| Crystal | Space group | Functional | Result |
|---|---|---|---|
| Hf9Sc3Al5Co4Si15 | P-62m | ML-DFT-r2SCAN | plasma frequency 2.23 eV |
| Ag3NiBi4O12 | Im-3m | ML-r2SCAN+rVV10, from the Fermi surface | average unscreened plasma frequency 2.34 eV |
| tetragonal Ca4SnP (calcium tin phosphide) | P4/mmm | ML-DFT-r2SCAN | plasma frequency 2.48 eV |
| tetragonal Sc5PdZn4 intermetallic | P4/mmm | ML-DFT-r2SCAN | plasma frequency 4.15 eV |